the Si₁₋ₓGeₓ (x = 0.3125)/Si₁₋ₓSnₓ (x = 0.03125) heterojunction, (001) orientation, at the in-plane lattice constant of Ge₀.₉Sn₀.₁ was studied in ML-HSE06 + spin-orbit coupling (remark: this method failed a lab check), where its electron barrier from Si₀.₆₈₇₅Ge₀.₃₁₂₅ into Si₀.₉₆₈₇₅Sn₀.₀₃₁₂₅ equals -0.17 eV.
the GaSb/HgₓMg₁₋ₓSe (x = 0.25) heterojunction, (001) orientation, at the in-plane lattice constant of InP was studied in ML-HSE06 + spin-orbit coupling (remark: this method failed a lab check), where its electron barrier from GaSb into Hg₀.₂₅Mg₀.₇₅Se equals -0.53 eV.
the InₓAl₁₋ₓAs (x = 0.8125)/InₓAl₁₋ₓAs (x = 0.75) heterojunction, (001) orientation, at the in-plane lattice constant of AlAs₀.₂₅Sb₀.₇₅ was studied in ML-HSE06 + spin-orbit coupling (remark: this method failed a lab check), where its electron barrier from In₀.₈₁₂₅Al₀.₁₈₇₅As into In₀.₇₅Al₀.₂₅As equals 0.08 eV.
In0.5Al0.125Ga0.375Sb/In0.4375Ga0.5625Sb on GaSb(001) was studied in ML-HSE06 + spin-orbit coupling (remark: this method failed a lab check), where its electron barrier from In₀.₅Al₀.₁₂₅Ga₀.₃₇₅Sb into In₀.₄₃₇₅Ga₀.₅₆₂₅Sb equals -0.12 eV.
the Al₀.₈₇₅Ga₀.₁₂₅As₀.₀₆₂₅Sb₀.₉₃₇₅/InAs₁₋ₓSbₓ (x = 0.125) heterojunction, (001) orientation, at the in-plane lattice constant of InAs was studied in ML-HSE06 + spin-orbit coupling (remark: this method failed a lab check), where its electron barrier from Al₀.₈₇₅Ga₀.₁₂₅As₀.₀₆₂₅Sb₀.₉₃₇₅ into InAs₀.₈₇₅Sb₀.₁₂₅ equals -1.36 eV.
Within ML-HSE06 + spin-orbit coupling, the In₀.₁₂₅Ga₀.₈₇₅As₀.₁₂₅Sb₀.₈₇₅/GaN heterojunction, (001) orientation, at the in-plane lattice constant of Zn₀.₀₃Cd₀.₉₇S (remark: this method failed a lab check) is found to have an electron barrier from In₀.₁₂₅Ga₀.₈₇₅As₀.₁₂₅Sb₀.₈₇₅ into GaN of -0.21 eV.
Within ML-HSE06 + spin-orbit coupling, the InₓAl₁₋ₓP (x = 0.625)/Zn₀.₈₁₂₅Mg₀.₁₈₇₅S₀.₁₂₅Se₀.₈₇₅ heterojunction, (110) orientation, at the in-plane lattice constant of GaAs (remark: this method failed a lab check) is found to have an electron barrier from In₀.₆₂₅Al₀.₃₇₅P into Zn₀.₈₁₂₅Mg₀.₁₈₇₅S₀.₁₂₅Se₀.₈₇₅ of -0.11 eV.
Within ML-HSE06 + spin-orbit coupling, the InₓGa₁₋ₓSb (x = 0.4375)/In₀.₂₅Al₀.₇₅As₀.₅Sb₀.₅ heterojunction, (001) orientation, at the in-plane lattice constant of InP (remark: this method failed a lab check) is found to have an electron barrier from In₀.₄₃₇₅Ga₀.₅₆₂₅Sb into In₀.₂₅Al₀.₇₅As₀.₅Sb₀.₅ of 0.33 eV.
In0.1875Ga0.8125As/Si0.6875Ge0.3125 on Si(001) was studied in ML-HSE06 + spin-orbit coupling (remark: this method failed a lab check), where its electron barrier from In₀.₁₈₇₅Ga₀.₈₁₂₅As into Si₀.₆₈₇₅Ge₀.₃₁₂₅ equals -0.12 eV.
Within ML-HSE06 + spin-orbit coupling, the AlₓGa₁₋ₓSb (x = 0.5)/InₓAl₁₋ₓSb (x = 0.0625) heterojunction, (110) orientation, at the in-plane lattice constant of InAs (remark: this method failed a lab check) is found to have an electron barrier from Al₀.₅Ga₀.₅Sb into In₀.₀₆₂₅Al₀.₉₃₇₅Sb of 0.01 eV.
the AlAs₁₋ₓPₓ (x = 0.8125)/GaAs₁₋ₓSbₓ (x = 0.8125) heterojunction, (001) orientation, at the in-plane lattice constant of AlAs₀.₅₅Sb₀.₄₅ was studied in ML-HSE06 + spin-orbit coupling (remark: this method failed a lab check), where its electron barrier from AlAs₀.₁₈₇₅P₀.₈₁₂₅ into GaAs₀.₁₈₇₅Sb₀.₈₁₂₅ equals 0.45 eV.
the In₀.₃₇₅Ga₀.₆₂₅As₀.₁₂₅Sb₀.₈₇₅/AlₓGa₁₋ₓSb (x = 0.375) heterojunction, (001) orientation, at the in-plane lattice constant of GaSb was studied in ML-HSE06 + spin-orbit coupling (remark: this method failed a lab check), where its electron barrier from In₀.₃₇₅Ga₀.₆₂₅As₀.₁₂₅Sb₀.₈₇₅ into Al₀.₃₇₅Ga₀.₆₂₅Sb equals 0.58 eV.